These calculated values have been blurred a little, so none is exact.

Note on Br as an interstitial at the interface of GaAs on Ge(001) (1.55×10¹⁴ per cm²) (remark: another sort of site lies lower): energy relative to the main interface site (as an interstitial, in the interior of Ge) with approximate r2SCAN meta-GGA is about 0.04 eV.
The entry for the Si0.5Ge0.5/Si(110) interface containing H interstitials (1.19×10¹⁴ cm⁻²) (remark: the alloy is an ordered stand-in) records the approximate HSE06 hybrid DFT energy relative to the main interface site (as an interstitial, in the interior of Si0.5Ge0.5) as about 0.0 eV.
For the energy relative to the main interface site (in place of Ge, in the interior of Ge) for substitutional Bi on Ge or Si sites at the Si0.5Ge0.5/Ge(001) interface (1.55×10¹⁴ cm⁻²) (remark: the alloy is an ordered stand-in), the approximate r2SCAN meta-GGA value is about 0.07 eV.
System: a substitutional Zn impurity (Ge or Si site) at the Si0.5Ge0.5-on-Si(001) interface (1.69×10¹⁴ cm⁻²) (remark: the alloy is an ordered stand-in); functional: approximate r2SCAN meta-GGA; energy relative to the main interface site (in place of Si, in the interior of Si0.5Ge0.5): -0.02 eV.
If you need the energy relative to the main interface site (in place of As, in the third atomic layer of GaAs) for the N-on-As or N-on-P substitutional defect at the interface of In0.5Ga0.5P on (001) GaAs (1.56×10¹⁴ cm⁻²), approximate r2SCAN meta-GGA gives about 0.26 eV.
Our approximate HSE06 hybrid DFT estimate of the energy relative to the main interface site (in place of Al, in the first atomic layer of AlAs) for the Sc-on-Al or Sc-on-Ga substitutional defect at the interface of AlAs on (001) GaAs (1.56×10¹⁴ cm⁻²) is -0.05 eV.
Checked the approximate r2SCAN meta-GGA energy relative to the main interface site (in place of Si, in the interior of Si0.75Ge0.25) for substitutional S on Ge or Si sites at the Si/Si0.75Ge0.25(001) heterointerface (1.66×10¹⁴ cm⁻²) (remark: the alloy is an ordered stand-in) and got 0.10 eV.
What does approximate r2SCAN meta-GGA give for the energy relative to the main interface site (in place of Si, in the third atomic layer of Si) of a substitutional S impurity (Ge or Si site) at the Si0.5Ge0.5-on-Si(001) interface (1.69×10¹⁴ cm⁻²) (remark: the alloy is an ordered stand-in)? 0.0 eV.
Property: energy relative to the main interface site (in place of Si, in the interior of Si); system: S in place of Ge or Si at the interface of Ge on Si(111) (1.95×10¹⁴ per cm²); approximate HSE06 hybrid DFT value: 0.0 eV.
When the Se-on-As or Se-on-P substitutional defect at the interface of In0.5Al0.5As on (001) InP (1.43×10¹⁴ cm⁻²) is treated with approximate r2SCAN meta-GGA, the energy relative to the main interface site (in place of P, in the second atomic layer of InP) is about -0.03 eV.
This section concerns Mg in place of Ga or In at the interface of In0.5Ga0.5P on GaAs(001) (1.56×10¹⁴ per cm²), whose energy relative to the main interface site (in place of Ga, in the first atomic layer of In0.5Ga0.5P) in approximate r2SCAN meta-GGA is -0.02 eV.
Method: approximate r2SCAN meta-GGA; property: energy relative to the main interface site (as an interstitial, in the interface); structure: the Si0.5Ge0.5/Si(001) interface containing H interstitials (1.69×10¹⁴ cm⁻²) (remark: the alloy is an ordered stand-in); value: 0.04 eV.
Note on the Mg-on-Ga or Mg-on-In substitutional defect at the interface of In0.25Ga0.75N on (0001) GaN (2.85×10¹⁴ cm⁻²): energy relative to the main interface site (in place of Ga, in the first atomic layer of GaN) with approximate r2SCAN meta-GGA is -0.01 eV.
The approximate r2SCAN meta-GGA result for the energy relative to the main interface site (as an interstitial, in the interior of Si) of Li as an interstitial at the interface of Si0.5Ge0.5 on Si(110) (1.19×10¹⁴ per cm²) (remark: the alloy is an ordered stand-in) is 0.1 eV.
For a system consisting of the In-on-Al or In-on-Ga substitutional defect at the interface of Al0.25Ga0.75As on (001) GaAs (1.56×10¹⁴ cm⁻²), the approximate r2SCAN meta-GGA energy relative to the main interface site (in place of Ga, in the seventh atomic layer of GaAs) is 0.04 eV.
The approximate r2SCAN meta-GGA value of the energy relative to the main interface site (in place of As, in the interior of In0.5Al0.5As) for Bi in place of As or P at the interface of In0.5Al0.5As on InP(001) (1.43×10¹⁴ per cm²) is about 0.1 eV.
The approximate HSE06 hybrid DFT value of the energy relative to the main interface site (in place of Si, in the interior of Si0.25Ge0.75) for Mg in place of Ge or Si at the interface of Ge on Si0.25Ge0.75(001) (1.59×10¹⁴ per cm²) (remark: the alloy is an ordered stand-in) is 0.17 eV.
The energy relative to the main interface site (in place of Si, in the first atomic layer of Si) obtained with approximate r2SCAN meta-GGA for a substitutional Sb impurity (Ge or Si site) at the Si0.5Ge0.5-on-Si(110) interface (1.19×10¹⁴ cm⁻²) (remark: the alloy is an ordered stand-in) is 0.02 eV.
